Machine-learning estimates, not calculations

{"compound": "GeO2", "system": "vacancy-mediated Br_O (V_O partner) in the +3 charge state, α-quartz", "method": "ML-HSE06", "migration energy [eV]": 2.79}